Surrogate-model predictions

hexagonal Tm (0001) with a hexagonal Ta5N6 (0001) overlayer
functional: ML-estimated r2SCAN+rVV10
work of separation: 3.27 J/m2

tetragonal In (001) with a cubic Ni3Si (111) overlayer
functional: ML-estimated r2SCAN+rVV10
work of separation: 2.2 J/m2

I41/amd Sn(110) on Cmcm BaZnOS(001)
functional: ML-estimated r2SCAN+rVV10
remark: this method failed a lab check: work of separation
work of separation: 0.53 J/m2

tetragonal MgGeAs2 (001) with a trigonal BaZnO2 (01-12) overlayer
functional: ML-estimated r2SCAN+rVV10
work of separation: 1.32 J/m2

cubic Pt (110) with a hexagonal MnSb (10-11) overlayer
functional: ML-estimated r2SCAN+rVV10
work of separation: 3.74 J/m2

cubic Al (110) with a hexagonal Hf2S (0001) overlayer
functional: ML-estimated r2SCAN+rVV10
work of separation: 3.32 J/m2

Pbcn V2C(010) on I4/mcm TiSb2(110)
functional: ML-estimated r2SCAN+rVV10
work of separation: 2.96 J/m2

Pnma BaCO3(100) on Pnma Ca2Sn(100)
functional: ML-estimated r2SCAN+rVV10
work of separation: 0.87 J/m2

orthorhombic RuP2 (010) with a tetragonal Pt2Si (100) overlayer
functional: ML-estimated r2SCAN+rVV10
remark: this method failed a lab check: work of separation
work of separation: 2.44 J/m2

hexagonal Ti5Si3 (10-10) with a monoclinic Ta6S (10-1) overlayer
functional: ML-estimated r2SCAN+rVV10
work of separation: 4.28 J/m2

cubic HoRh (100) with a cubic SmRh (111) overlayer
functional: ML-estimated r2SCAN+rVV10
work of separation: 3.84 J/m2

Pd (001) in contact with MgF2 (110)
functional: ML-estimated r2SCAN+rVV10
remark: this method failed a lab check: a work of adhesion's change between two substrates
work of separation: 0.63 J/m2

cubic NdSb (100) with a cubic HfW2 (111) overlayer
functional: ML-estimated r2SCAN+rVV10
work of separation: 2.68 J/m2

Cmc21 BaZnF4(110) on Fd-3m C(111)
functional: ML-estimated r2SCAN+rVV10
work of separation: 1.2 J/m2

cubic SrTiO3 (110) with a cubic ErMg (110) overlayer
functional: ML-estimated r2SCAN+rVV10
remark: this method failed a lab check: work of separation
work of separation: 2.66 J/m2

trigonal La2O2Se (01-11) with a rhombohedral RbTbSe2 (10-11) overlayer
functional: ML-estimated r2SCAN+rVV10
work of separation: 0.65 J/m2

tetragonal ZnGeAs2 (110) with a hexagonal Zn (0001) overlayer
functional: ML-estimated r2SCAN+rVV10
remark: this method failed a lab check: work of separation
work of separation: 0.88 J/m2

P-6m2 MoC(11-20) on Fm-3m PbS(100)
functional: ML-estimated r2SCAN+rVV10
remark: this method failed a lab check: work of separation
work of separation: 1.88 J/m2

cubic CdTe (100) with a cubic KCl (110) overlayer
functional: ML-estimated r2SCAN+rVV10
work of separation: 0.41 J/m2

monoclinic Hf2Te (001) with a cubic LuIr2 (110) overlayer
functional: ML-estimated r2SCAN+rVV10
work of separation: 2.68 J/m2

cubic TmIn3 (111) with a cubic LaSn3 (111) overlayer
functional: ML-estimated r2SCAN+rVV10
work of separation: 1.71 J/m2

rhombohedral TeO3 (01-12) with a cubic YZn (100) overlayer
functional: ML-estimated r2SCAN+rVV10
remark: this method failed a lab check: work of separation
work of separation: 9.28 J/m2

cubic Cu3TaTe4 (100) with a monoclinic Ga4GeO8 (001) overlayer
functional: ML-estimated r2SCAN+rVV10
work of separation: 0.65 J/m2

trigonal SiTe2 (01-11) with a monoclinic Ir4Si5 (001) overlayer
functional: ML-estimated r2SCAN+rVV10
work of separation: 1.62 J/m2